Estimates for ideal, clean interfaces

{"compound": "Cmmm Nb5B6(010)/I4/mmm In(110)", "method": "ML-r2SCAN+rVV10", "work of separation W_sep [J/m2]": 3.18}
{"compound": "P63/mmc Nb2AlC(0001) on P63/mmc CuS(0001)", "method": "ML-r2SCAN+rVV10", "work of separation W_sep [J/m2]": 4.83}